Al7NdN8 (space group Cm), P on N's site by ML-hybrid DFT (HSE06) (remark: further charges may be stable; 4f levels left out) → transition level above valence band (0/-1) 4.18 eV
CsHoSe2 (space group R-3m), N on Se's site by ML-r2SCAN+rVV10 with HSE06 band edges (remark: further charges may be stable; 4f levels left out) → transition level above valence band (0/-1) 0.49 eV
tetragonal PrOBr (space group P4/nmm), S on the Br site by ML-hybrid DFT (HSE06) (remark: further charges may be stable; 4f levels left out) → transition level above valence band (0/-1) 1.83 eV
perovskite YScO3, Zr on the Y site by ML-r2SCAN with HSE06 band edges (remark: further charges may be stable) → transition level above valence band (0/-1) 5.44 eV
rhombohedral Rb4BeAs2 (space group R-3m), Sc on the Be site by ML-r2SCAN+rVV10 with HSE06 band edges (remark: further charges may be stable) → transition level above valence band (0/-1) 1.70 eV
monoclinic ordered Mg0.5Zn0.5S (space group Cm), S vacancy by ML-DD-RSH-CAM (remark: further charges may be stable) → transition level above valence band (0/-1) 4.23 eV
rhombohedral LaGaO3 (space group R-3c), N on the O site by ML-r2SCAN with HSE06 band edges (remark: further charges may be stable) → transition level above valence band (0/-1) 1.92 eV
SrCa(O2)2 (space group C2/m), C on O's site by ML-r2SCAN with HSE06 band edges (remark: further charges may be stable) → transition level above valence band (0/-1) 3.74 eV
cubic Li3Sn2Ge3P6 (space group I-43m), Li vacancy by ML-hybrid DFT (HSE06) (remark: further charges may be stable) → transition level above valence band (0/-1) 0.04 eV
orthorhombic Sr2CaP2 (space group Ibam), F on the P site by ML-hybrid DFT (HSE06) (remark: further charges may be stable) → transition level above valence band (0/-1) 1.86 eV
monoclinic Sr2GaSiP (space group P21/m), C on the P site by ML-r2SCAN+rVV10 with HSE06 band edges (remark: further charges may be stable) → transition level above valence band (0/-1) 0.22 eV
rhombohedral ordered MgBr0.5Cl1.5 (space group R-3m), O on the Cl site by ML-r2SCAN+rVV10 with HSE06 band edges (remark: further charges may be stable) → transition level above valence band (0/-1) 2.00 eV
triclinic Sr2CrN3 (space group P-1), Si on the N site by ML-r2SCAN with HSE06 band edges (remark: further charges may be stable) → transition level above valence band (0/-1) 1.20 eV
LaZn2NbN4 (space group Pmn21), Zn on La's site by ML-r2SCAN with HSE06 band edges (remark: further charges may be stable) → transition level above valence band (0/-1) 0.31 eV
rhombohedral CuGaO2 (space group R-3m), Br on the O site by ML-hybrid DFT (HSE06) (remark: further charges may be stable) → transition level above valence band (0/-1) 2.55 eV
hexagonal MoTe2 (space group P-6m2), H interstitial by ML-r2SCAN+rVV10 with HSE06 band edges (remark: further charges may be stable) → transition level above valence band (0/-1) 1.23 eV
tetragonal Na5VWS8 (space group P-4), Si on the vanadium site by ML-r2SCAN+rVV10 with HSE06 band edges (remark: further charges may be stable) → transition level above valence band (0/-1) 0.84 eV
orthorhombic Gd4Zn3NiO10 (space group Ibam), Li on the Zn site by ML-r2SCAN with HSE06 band edges (remark: further charges may be stable) → transition level above valence band (0/-1) 0.51 eV
monoclinic BaCuSi2P3 (space group P21/m), C on the P site by ML-r2SCAN with HSE06 band edges (remark: further charges may be stable) → transition level above valence band (0/-1) 0.08 eV
Mg2B2S5 (space group Cmc21), S vacancy by ML-hybrid DFT (HSE06) (remark: further charges may be stable) → transition level above valence band (0/-1) 2.99 eV
monoclinic As2S3 (space group P21/c), C on the As site by ML-hybrid DFT (HSE06) (remark: further charges may be stable) → transition level above valence band (0/-1) 1.05 eV
orthorhombic Al2Mo3O12 (space group Pbcn), N on the O site by ML-r2SCAN with HSE06 band edges (remark: further charges may be stable) → transition level above valence band (0/-1) 2.49 eV
orthorhombic RbK3P2O7 (space group C2221), Rb interstitial by ML-r2SCAN with HSE06 band edges (remark: further charges may be stable) → transition level above valence band (0/-1) 5.76 eV
orthorhombic ZrO2 (space group Pca21), N on the O site by ML-hybrid DFT (HSE06) (remark: further charges may be stable) → transition level above valence band (0/-1) 2.20 eV
monoclinic AgSnO(AsO4) (space group C2/c), Al on the Sn site by ML-r2SCAN with HSE06 band edges (remark: further charges may be stable) → transition level above valence band (0/-1) 1.22 eV
cubic ordered CdTe0.75Se0.25 (space group P-43m), Fe on the Cd site by ML-hybrid DFT (HSE06) (remark: further charges may be stable) → transition level above valence band (0/-1) 1.65 eV
orthorhombic GaSi3BiO9 (space group C2221), Ga on the Bi site by ML-r2SCAN with HSE06 band edges (remark: further charges may be stable) → transition level above valence band (0/-1) 4.25 eV
rhombohedral HgInAsS (space group R3m), As on the S site by ML-r2SCAN+rVV10 with HSE06 band edges (remark: further charges may be stable) → transition level above valence band (0/-1) 0.03 eV
orthorhombic CaSnO3, Al on the Sn site by ML-hybrid DFT (HSE06) (remark: further charges may be stable) → transition level above valence band (0/-1) 0.94 eV
monoclinic MgCd2Te3 (space group Cc), Te on the Mg site by ML-DD-RSH-CAM (remark: further charges may be stable) → transition level above valence band (0/-1) 1.85 eV
monoclinic AlBiO3 (space group C2), Al vacancy by ML-r2SCAN with HSE06 band edges (remark: further charges may be stable) → transition level above valence band (0/-1) 1.28 eV
rhombohedral In3O3N (space group R-3m), N on the O site by ML-r2SCAN with HSE06 band edges (remark: further charges may be stable) → transition level above valence band (0/-1) 1.03 eV